Estimates for ideal, clean interfaces

formula; theory; remark; work of separation [J/m²]
hexagonal V2AlC(0001)/cubic SrCl2(111); ML-estimated r2SCAN+rVV10; this method failed a lab check: work of separation; 0.88
body-centered cubic Li(110)/monoclinic ScTaO4(110); ML-estimated r2SCAN+rVV10; this method failed a lab check: work of separation; 1.52
cubic NiAl(111)/cubic CoGa(110); ML-estimated r2SCAN+rVV10; -; 3.21
hexagonal ScTe(10-13)/tetragonal CuAu(110); ML-estimated r2SCAN+rVV10; -; 2.11
I-42d CdSnP2(101) on I-42d CuInSe2(101); ML-estimated r2SCAN+rVV10; -; 0.87
cubic YIr2(100)/cubic Nb3Ge(111); ML-estimated r2SCAN+rVV10; -; 4.26
hexagonal NbB2(0001)/B2 NdZn(100); ML-estimated r2SCAN+rVV10; -; 3.7
Fm-3m Pt(110) on Fd-3m LaRu2(100); ML-estimated r2SCAN+rVV10; -; 4.8
cubic Co2MnGa(110)/cubic CoGa(110); ML-estimated r2SCAN+rVV10; -; 4.39
cubic NdSe(100)/tetragonal V8N(100); ML-estimated r2SCAN+rVV10; -; 2.47
γ-Ni(111)/α-BaCu2Se2(101); ML-estimated r2SCAN+rVV10; this method failed a lab check: work of separation; 1.99
Cu(111) on a rhombohedral MoB2-structured MoB2(01−12) substrate; ML-estimated r2SCAN+rVV10; this method has passed no lab check, and failed one on pairs that react; 3.23
B2 HoHg(100)/TaN(10-10) [P-62m]; ML-estimated r2SCAN+rVV10; -; 3.97
In(101) on a TiAl-terminated antiperovskite-structured Ti3AlC(001) substrate; ML-estimated r2SCAN+rVV10; this method has passed no lab check, and failed one on pairs that react; 2.04
cubic NdSe(100)/tetragonal Sn(101); ML-estimated r2SCAN+rVV10; -; 1.16
Mo(110) on an orthorhombic perovskite-structured NaTaO3(010) substrate; ML-estimated r2SCAN+rVV10; this method failed a lab check: a work of adhesion's change between two substrates; 0.91
cubic Fe(110)/body-centered cubic Li(110); ML-estimated r2SCAN+rVV10; -; 2.14
Ru(0001) on a Ca-terminated orthorhombic perovskite-structured CaZrO3(010) substrate; ML-estimated r2SCAN+rVV10; this method failed a lab check: a work of adhesion's change between two substrates; 1.23
cubic MgTe2(100)/cubic SrO(100); ML-estimated r2SCAN+rVV10; -; 0.4
Al(111) on Sc-ended ScB2(0001) (aluminium diboride structure); ML-estimated r2SCAN+rVV10; this method has passed no lab check, and failed one on pairs that react; 2.75
hexagonal TaSi2(0001)/hexagonal Tm(0001); ML-estimated r2SCAN+rVV10; -; 3.55
Ce(111) on an O-terminated delafossite-structured PdCoO2(0001) substrate; ML-estimated r2SCAN+rVV10; this method has passed no lab check, and failed one on pairs that react; 5.19
I4/mcm CoSn2(100) on Fm-3m Al(100); ML-estimated r2SCAN+rVV10; -; 1.44
triclinic In4Sn3O12(01-1)/hexagonal Sc2O2S(0001); ML-estimated r2SCAN+rVV10; -; 1.97
orthorhombic TiGe2(001)/tetragonal TiAlN2(110) [rock salt (100)]; ML-estimated r2SCAN+rVV10; -; 1.58
P-6m2 WC(11-20) on P63/mmc Al5C3N(0001); ML-estimated r2SCAN+rVV10; this method failed a lab check: work of separation; 2.6
cubic Yb(110)/SiC(110) [F-43m]; ML-estimated r2SCAN+rVV10; this method failed a lab check: work of separation; 2.05
cubic LuMg(111)/cubic C(111); ML-estimated r2SCAN+rVV10; this method failed a lab check: work of separation; 4.74
cubic LaPt2(100)/cubic LaS(100); ML-estimated r2SCAN+rVV10; -; 1.66
Cmcm VB(010) on P63/mmc Hf(10-11); ML-estimated r2SCAN+rVV10; -; 5.23
Pb(111) on a N-terminated δ-MoN-structured MoN(11−20) substrate; ML-estimated r2SCAN+rVV10; this method has passed no lab check, and failed one on pairs that react; 0.76
R-3m SrSn2As2(0001) on P42/nmc ZrO2(100); ML-estimated r2SCAN+rVV10; this method failed a lab check: work of separation; 0.49